Estimates from a network trained on simulations for known or invented materials.

We ran ML-r2SCAN+rVV10 on a neutral vacancy on the I sublattice (VI) in Bi6LuTe3I3Br3 (space group No. 167) (I-rich chemical potentials) and found that its ΔEf is 1.98 eV. We ran ML-r2SCAN on a neutral vacancy on the Zn sublattice (VZn) in Pt2Pd5Zn12La3 (space group No. 216) (Zn-rich chemical potentials) and found that its ΔEf is 0.79 eV. We ran ML-r2SCAN on a neutral vacancy on the Cu sublattice (VCu) in CuCaS3 (space group No. 14) (Cu-rich chemical potentials) and found that its ΔEf is 0.59 eV. We ran ML-r2SCAN on a neutral vacancy on the O sublattice (VO) in La4O3N (space group No. 65) (O-rich chemical potentials) and found that its ΔEf is 6.51 eV. When a neutral vacancy on the N sublattice (VN) in germanium nitride (space group No. 11) (N-rich chemical potentials) is calculated with ML-r2SCAN, the ΔEf is 2.18 eV. When a neutral vacancy on the C sublattice (VC) in C20H18N4 (space group No. 2) (C-rich chemical potentials) is calculated with ML-r2SCAN, the ΔEf is 0.10 eV. When a neutral vacancy on the In sublattice (VIn) in Al2In3Ba3 (space group No. 63) (In-rich chemical potentials) is calculated with ML-r2SCAN, the ΔEf is 1.39 eV. When a neutral vacancy on the N sublattice (VN) in WGdN3 (space group No. 33) (N-rich chemical potentials) is calculated with ML-r2SCAN, the ΔEf is 2.01 eV. When a neutral Mg vacancy in CaMgSi (space group P4/nmm) (Mg-rich) is calculated with ML-r2SCAN, the ΔEf is 1.78 eV. We ran ML-r2SCAN on a neutral vacancy on the Mg sublattice (VMg) in Hg3MgSe4 (space group No. 215) (Mg-rich chemical potentials) and found that its ΔEf is 4.28 eV. We ran ML-r2SCAN on a neutral vacancy on the As sublattice (VAs) in Ta2La3As6 (space group No. 139) (As-rich chemical potentials) and found that its ΔEf is 2.11 eV. When a neutral vacancy on the N sublattice (VN) in ScZnLiN2 (space group No. 156) (N-rich chemical potentials) is calculated with ML-r2SCAN, the ΔEf is 3.22 eV. We ran ML-r2SCAN on a neutral vacancy on the Y sublattice (VY) in Y2Si (space group No. 140) (Y-rich chemical potentials) and found that its ΔEf is 2.37 eV. We ran ML-r2SCAN on a neutral vacancy on the O sublattice (VO) in AlAcSr2O5 (space group No. 140) (O-rich chemical potentials) and found that its ΔEf is 6.71 eV. We ran ML-r2SCAN on a neutral vacancy on the Pt sublattice (VPt) in SnPtLu (space group No. 216) (Pt-rich chemical potentials) and found that its ΔEf is 2.52 eV. When a neutral vacancy on the Ga sublattice (VGa) in SnGaCa (space group No. 62) (Ga-rich chemical potentials) is calculated with ML-r2SCAN, the ΔEf is 0.36 eV.